Calculated results with some random noise added

{"compound": "ferroelectric orthorhombic HfO2", "system": "C_O-Ta_Hf complex", "method": "approximate HSE06", "remark": "some electrons of C_O–Ta_Hf(-5) may be the host's own; C_O–Ta_Hf(-5) may not be converged; some electrons of Ta_Hf(-3) may be the host's own", "fixed-charge binding energy (q = -5) [eV]": -0.43}
{"compound": "h-BN", "space_group": "P63/mmc", "system": "Be on the B sublattice with the Al_B substitutional defect as its nearest neighbour", "method": "approximate HSE06", "binding energy in the neutral charge state [eV]": 0.72}
{"compound": "c-Si", "system": "complex of a C atom occupying a Si site and a C atom occupying a Si site", "method": "approximate HSE06", "binding energy (attraction positive) for C_Si(0) + C_Si(0) + e⁻ → C_Si–C_Si(-1) [eV]": -1.17}
{"compound": "wurtzite BeO", "space_group": "P63mc", "system": "complex of B on the Be site and Li on the Be site", "method": "approximate HSE06", "remark": "B_Be–Li_Be(-6) can rearrange into a lower defect; some electrons of B_Be–Li_Be(-6) may be the host's own; B_Be–Li_Be(-6) may not be converged; B_Be(-4) can rearrange into a lower defect; B_Be(-4) may not be converged", "fixed-charge binding energy for B_Be(-4) + Li_Be(-1) + e⁻ → B_Be–Li_Be(-6) [eV]": -1.8}
{"compound": "zinc-blende AlAs", "space_group": "F-43m", "system": "Be on Al's site next to Te on As's site", "method": "approximate HSE06", "binding energy for Be_Al(-1) + Te_As(+1) → Be_Al–Te_As(0) [eV]": 0.69}
{"compound": "wurtzite GaN", "system": "nearest-neighbor pair of a vacant gallium site and oxygen replacing a nitrogen atom", "method": "approximate HSE06", "binding energy for all-neutral constituents [eV]": 3.92}
{"compound": "β-Si3N4", "system": "complex of germanium substituting for silicon and a V_N vacancy", "method": "approximate HSE06", "binding energy with the Fermi level at the conduction band's bottom [eV]": 0.49}
{"compound": "4H-SiC", "system": "B on Si's site next to a vacancy of Si", "method": "approximate HSE06", "remark": "B_Si–v_Si can rearrange into a lower defect; v_Si can rearrange into a lower defect", "binding energy (positive if they attract) (B_Si(-1) + v_Si(-1) → B_Si–v_Si(-2)) [eV]": -0.26}
{"compound": "molybdenite (MoS2)", "space_group": "P63/mmc", "system": "O_S substitution beside substitutional N on the S sublattice", "method": "approximate HSE06", "binding energy of the -1 complex [eV]": -0.2}
{"compound": "SiGe, ordered as zinc blende (the real alloy is random)", "system": "nearest-neighbor pair of a H atom at an interstitial site and a H interstitial", "method": "approximate HSE06", "binding energy (positive if they attract) (Fermi level at the conduction band's bottom) [eV]": 0.67}
{"compound": "tetragonal SrTiO3", "system": "Sr monovacancy and one F atom in place of a host O atom side by side", "method": "approximate HSE06", "remark": "sensitive to the host's soft mode; the perfect host can distort, which the reference lacks", "binding energy (positive if they attract) (F_O(+1) + v_Sr(-2) → F_O–v_Sr(-1)) [eV]": -0.25}
{"compound": "hexagonal La2O3", "system": "Si_La substitution beside Ge at a La site", "method": "approximate HSE06", "remark": "some electrons of Ge_La–Si_La(-4) may be the host's own; Ge_La–Si_La(-4) may not be converged; the host may rearrange around Ge_La–Si_La(-4)", "binding energy for Ge_La(-3) + Si_La(-1) → Ge_La–Si_La(-4) [eV]": -0.48}
{"compound": "wurtzite AlN", "system": "complex of an extra, interstitial nitrogen atom and an extra, interstitial nitrogen atom", "method": "approximate HSE06", "binding energy for N_i(-1) + N_i(0) → N_i–N_i(-1) [eV]": 1.33}
{"compound": "HfZrO4", "space_group": "Pc", "system": "one C atom in place of a host O atom and La occupying one Zr site side by side, an ordered alloy", "method": "approximate HSE06", "charge-neutral pair binding energy [eV]": 3.63}
{"compound": "hafnon, HfSiO4", "system": "Al_Si substitution next to a B atom occupying a Si site", "method": "approximate HSE06", "remark": "the host may rearrange around Al_Si–B_Si(+1); Al_Si–B_Si can rearrange into a lower defect", "Fermi-level-dependent binding energy at the valence band's top [eV]": 0.13}
{"compound": "fluorite CaF2", "system": "substitutional O on the F site immediately neighbouring a single H interstitial", "method": "approximate HSE06", "fixed-charge binding energy (q = 0) [eV]": 2.91}
{"compound": "bixbyite In2O3", "space_group": "Ia-3", "system": "Sn substituting for In next to a vacant O site", "method": "approximate HSE06", "energy gain upon Sn_In(+1) + v_O(+2) → Sn_In–v_O(+3) [eV]": -0.9}
{"compound": "α-Al2O3", "system": "Zn on Al's site next to interstitial H", "method": "approximate HSE06", "fixed-charge binding energy (q = +2) [eV]": 0.47}
{"compound": "monoclinic ZrO2", "system": "Al on Zr's site next to Ga on Zr's site", "method": "approximate HSE06", "remark": "the host may rearrange around Al_Zr–Ga_Zr(+2); the host may rearrange around Al_Zr(+1); the host may rearrange around Ga_Zr(+1)", "binding energy of the complex formed via Al_Zr(+1) + Ga_Zr(+1) → Al_Zr–Ga_Zr(+2) [eV]": 1.49}
{"compound": "tetragonal SnO", "system": "1NN complex of the Na-on-Sn substitution with a vacant O site", "method": "approximate HSE06", "binding energy for all-neutral constituents [eV]": 0.35}
{"compound": "β-Ga2O3", "system": "Li occupying one Ga site paired with substitutional Li on the Ga site at nearest-neighbour distance", "method": "approximate HSE06", "binding energy for Li_Ga(-1) + Li_Ga(0) → Li_Ga–Li_Ga(-1) [eV]": 1.53}
{"compound": "diamond (C)", "system": "Al substituting for C as a nearest neighbour of the O-on-C substitution", "method": "approximate HSE06", "reaction energy gain for Al_C(0) + O_C(+1) → Al_C–O_C(+1) [eV]": 4.68}
{"compound": "rutile GeO2", "system": "N_O substitution next to a Si_Ge substitution", "method": "approximate HSE06", "remark": "N_O–Si_Ge(+5) may not be converged; N_O(+5) can rearrange into a lower defect; N_O(+5) may not be converged; the host may rearrange around N_O(+5)", "binding energy for E_F pinned at the valence band's top [eV]": 1.73}
{"compound": "bixbyite Y2O3", "system": "complex of Zr substituting for Y and an O interstitial", "method": "approximate HSE06", "stabilization energy of the pair in Zr_Y(+1) + O_i(-2) → Zr_Y–O_i(-1) [eV]": 0.55}